crystalline WC on amorphous HfSiO$_{4}$, with 2 O/nm² at the interface / ML-r²SCAN (remark: a learned potential made the glass; this method failed a lab check) / effective work function 5.2 eV
ZrHfSiO$_{x}$ glass (Zr:Hf:Si = 52:32:16) / ML-r²SCAN+rVV10 (remark: a learned potential made the glass) / formation energy per atom -3.6 eV/atom
orthorhombic Be$_{2}$PN$_{3}$ (Cmce, No. 64) / ML-r²SCAN / ΔH$_{f}$ -1.1 eV/atom
cubic Ti-In-Sn compound Ti$_{6}$InSn (Pm$\bar{3}$, No. 200) / ML-r²SCAN / shear modulus μ 57 GPa
Ti4SiC3 (P63/mmc), (0001) surface / ML-r²SCAN / E$_{vac}$ − E$_{F}$ 4.9 eV
Cmcm VB(111) on Pmn21 Cu2HgSiSe4(010) / ML-r²SCAN+rVV10 with HSE06 band edges (remark: this method failed a lab check) / Schottky barrier height for electrons 0.1 eV
Cu7Ge (Fm-3m) / ML-r²SCAN / ħω_p 6.6 eV
CaHf$_{0.75}$Zr$_{0.25}$O$_{3}$–BaTiO$_{3}$ heterointerface, pseudomorphic on LaGaO$_{3}$(001) / an ML model of a dielectric-dependent hybrid + SOC (remark: this method failed a lab check) / VBO (CaZr$_{0.25}$Hf$_{0.75}$O$_{3}$ − BaTiO$_{3}$) -0.7 eV
Mg2IrIn3 (Cmmm), (201) surface / ML-r²SCAN / E$_{vac}$ − E$_{F}$ 3.9 eV
cubic strontium scandium aluminum oxide (Sr$_{4}$Sc$_{4}$Al$_{2}$O$_{13}$) (I$\bar{4}$3m, No. 217) / ML-r²SCAN+rVV10 / ΔH$_{f}$ -3.5 eV/atom
Cu3VS4 (P-43m), N on S's site / ML-HSE (remark: further charges may be stable) / (0/1-) defect level above the top of the valence band 0.6 eV
cubic Cs-Zn-Mo-Au compound Cs$_{3}$Zn$_{7}$Mo$_{2}$Au$_{3}$ (Fd$\bar{3}$m, No. 227) / ML-HSE / estimated bandgap 0.0 eV
interface between YCu$_{5}$ and AlGaAs$_{2}$(110) / ML-r²SCAN with HSE06 band edges (remark: this method failed a lab check) / Schottky barrier height for electrons 0.7 eV
SiAlTiO$_{x}$ glass (Si:Al:Ti = 84:10:6) / ML-r²SCAN (remark: a learned potential made the glass) / formation energy per atom -2.9 eV/atom
monoclinic RbAg(NO$_{3}$)$_{2}$ (C2/m, No. 12) / ML-HSE / estimated bandgap 4.4 eV
orthorhombic cesium sodium indium chloride (CsNa$_{6}$In$_{2}$Cl$_{15}$) (Pmc2$_{1}$, No. 26), (001) slab / ML-r²SCAN+rVV10 / ionization potential (IP) 7.2 eV
IrCuTe4 (P21/c) / ML-r²SCAN / B$_{0}$ 81 GPa
orthorhombic hafnium yttrium nitride (Hf$_{2}$YN$_{3}$) (Immm, No. 71) / ML-GGA-PBEsol / intrinsic resistivity at 300 K 13 micro-ohm cm
monoclinic Dy(BrO$_{3}$)$_{3}$ (P2$_{1}$/c, No. 14) / ML-r²SCAN / B$_{0}$ 31 GPa
tetragonal gold molybdenum telluride (Au$_{2}$MoTe$_{4}$) (I$\bar{4}$2m, No. 121) / ML-r²SCAN and r²SCAN+rVV10 / high-frequency relative permittivity 13
monoclinic Mn$_{8}$As$_{3}$Pt$_{3}$ClO$_{24}$ (P2$_{1}$/c, No. 14) / ML-r²SCAN+U / B$_{0}$ 136 GPa
NbC(100) [Fm$\bar{3}$m] contact on NaHF$_{2}$(01$\bar{1}$2) [R$\bar{3}$m] / ML-r²SCAN+rVV10 with HSE06 band edges (remark: this method failed a lab check) / Schottky barrier height for electrons 2.1 eV
amorphous Ge41B34Cu25 / ML-r²SCAN (remark: a learned potential made the glass) / mass density (ρ) 5.8 g cm⁻³
orthorhombic LiI$_{2}$S$_{5}$ (Cmmm, No. 65), (100) slab / ML-r²SCAN / E$_{vac}$ − E$_{F}$ 5.3 eV